Rough figures, taken from calculations and perturbed at random

rutile GeO2 (P42/mnm), complex of Si at a Ge site and the Ge vacancy by approximate HSE06 (remark: the host may rearrange around Si_Ge–v_Ge(0); Si_Ge–v_Ge can rearrange into a lower defect; v_Ge(0) can rearrange into a lower defect; the host may rearrange around v_Ge(0); v_Ge can rearrange into a lower defect) → binding energy of the complex formed via Si_Ge(0) + v_Ge(0) → Si_Ge–v_Ge(0) -0.37 eV
wurtzite AlN, substitutional Mg on the Al site paired with Zr at a site normally held by Al at nearest-neighbour distance by approximate HSE06 → stabilization energy of the pair in Mg_Al(-1) + Zr_Al(0) → Mg_Al–Zr_Al(-1) 0.39 eV
polar orthorhombic HfO2, Y in place of one Hf atom beside substitutional Al on the Hf sublattice by approximate HSE06 → binding energy (positive if they attract) (between neutral defects) 1.16 eV
zinc-blende ZnS, vacancy on the Zn sublattice with an empty Zn lattice site as its nearest neighbour by approximate HSE06 (remark: v_Zn–v_Zn(+1) can rearrange into a lower defect; the host may rearrange around v_Zn–v_Zn(+1); v_Zn–v_Zn can rearrange into a lower defect; the host may rearrange around v_Zn(+1)) → energy released by the reaction v_Zn(0) + v_Zn(+1) → v_Zn–v_Zn(+1) 1.21 eV
rutile TiO2, 1NN complex of Al on the Ti sublattice with F occupying one O site by approximate HSE06 (remark: sensitive to the host's soft mode) → binding energy (positive if they attract) (Al_Ti(-1) + F_O(0) → Al_Ti–F_O(-1)) 0.16 eV
tetragonal SrTiO3, vacant O site as a nearest neighbour of the V_O defect by approximate HSE06 (remark: sensitive to the host's soft mode; the perfect host can distort, which the reference lacks; v_O–v_O(+4) may not be converged) → Fermi-level-dependent binding energy at the host's own trapped hole's level -0.4 eV
monoclinic ZrO2 (P21/c), interstitial H paired with the Al-on-Zr substitution at nearest-neighbour distance by approximate HSE06 → charge-neutral pair binding energy 4.39 eV
fluorite CaF2, Y_Ca substitutional defect and an extra F atom between lattice sites side by side by approximate HSE06 (remark: the host may rearrange around Y_Ca–F_i(-1)) → binding energy for Y_Ca(0) + F_i(-1) → Y_Ca–F_i(-1) 0.28 eV
4H-SiC, Cl replacing a C atom next to a C interstitial by approximate HSE06 (remark: Cl_C–C_i(-1) has rearranged away from the named sites) → energy gain upon Cl_C(0) + C_i(-1) → Cl_C–C_i(-1) 3.51 eV
β-Ga2O3, nearest-neighbor pair of Si at a Ga site and substitutional S on the O sublattice by approximate HSE06 (remark: S_O–Si_Ga(+5) has rearranged away from the named sites; S_O–Si_Ga(+5) may not be converged; the host may rearrange around S_O–Si_Ga(+5); S_O(+4) may not be converged; the host may rearrange around S_O(+4)) → pair binding energy (S_O(+4) + Si_Ga(+1) → S_O–Si_Ga(+5)) -1.52 eV
zinc-blende SiGe (F-43m), Sn on Ge's site next to Sn on Ge's site, an ordered alloy by approximate HSE06 (remark: Sn_Ge–Sn_Ge(0) can rearrange into a lower defect; Sn_Ge(0) can rearrange into a lower defect) → binding energy evaluated at the valence band's top 0.14 eV
rhombohedral LaAlO3, Hf in place of one Al atom next to a N atom occupying an O site by approximate HSE06 → neutral binding energy 3.64 eV
ZnTe (F-43m), Cl on the Te sublattice immediately neighbouring the H interstitial by approximate HSE06 → binding energy of the neutral pair 2.81 eV
theta-Al2O3, Ga at an Al site paired with a vacant O site by approximate HSE06 → binding energy for E_F pinned at mid-gap 0.92 eV
diamond cubic Si (Fd-3m), substitutional N on the Si site in the first coordination shell of interstitial O by approximate HSE06 → neutral binding energy 1.15 eV
bixbyite Sc2O3, Zr substituting for Sc next to Zr on the Sc sublattice by approximate HSE06 → energy lowering upon pairing, Zr_Sc(-1) + Zr_Sc(-1) → Zr_Sc–Zr_Sc(-2) 0.03 eV
Hf0.5Zr0.5O2 in hafnia's polar orthorhombic form, with Hf and Zr in alternate (001) planes, C on O's site next to La on Hf's site by approximate HSE06 → stabilization energy of the pair in C_O(-2) + La_Hf(-1) → C_O–La_Hf(-3) -1.03 eV
α-quartz SiO2, F_O-F_O complex by approximate HSE06 (remark: the host may rearrange around F_O(0)) → binding energy of the neutral pair 3.91 eV
hafnon, HfSiO4, Ti_Hf substitutional defect and the F-on-O substitution side by side by approximate HSE06 (remark: some electrons of F_O–Ti_Hf(-4) may be the host's own; the host may rearrange around F_O(-1)) → binding energy for E_F pinned at the conduction band's bottom -0.97 eV
rutile SnO2 (P42/mnm), complex of a vacant O site and a vacant Sn site by approximate HSE06 (remark: v_O–v_Sn(+2) can rearrange into a lower defect; the host may rearrange around v_O–v_Sn(+2); a lower state of v_O–v_Sn(+2) may be missing; v_O–v_Sn can rearrange into a lower defect; v_Sn(0) can rearrange into a lower defect; the host may rearrange around v_Sn(0); v_Sn can rearrange into a lower defect) → fixed-charge binding energy (q = +2) 2.07 eV
bixbyite In2O3 (Ia-3), one Zn atom in place of a host In atom next to the N-on-O substitution by approximate HSE06 → binding energy for E_F pinned at the conduction band's bottom -0.18 eV
zinc-blende GaAs, As vacancy beside an O atom occupying an As site by approximate HSE06 (remark: the host may rearrange around O_As–v_As(0); O_As–v_As can rearrange into a lower defect; v_As can rearrange into a lower defect) → fixed-charge binding energy (q = 0) 1.56 eV
wurtzite GaN, Fe occupying one Ga site adjacent to one Si atom in place of a host Ga atom by approximate HSE06 → binding energy associated with Fe_Ga(-1) + Si_Ga(+1) → Fe_Ga–Si_Ga(0) 0.28 eV
hexagonal La2O3 (P-3m1), complex of substitutional Ge on the La sublattice and N on the O site by approximate HSE06 → binding energy (positive if they attract) (between neutral defects) 2.9 eV